Properties predicted by machine learning for materials that may not exist (not simulated directly)

Q: What does ML-r2SCAN meta-GGA give for Fe2ZnS in P6_3/mmc?
A: The universal anisotropy index is 0.6.

Task: estimate the ML-r2SCAN meta-GGA result for PrIr3P2 in P6/mmm.
Answer: universal anisotropy index 0.18

Q: What does ML-r2SCAN meta-GGA give for Hf2Al3Zn5Pd5 in R3m?
A: The universal anisotropy index is 1.7.

Task: estimate the ML-r2SCAN meta-GGA result for Au5Bi2Ga in R3.
Answer: universal anisotropy index 1.8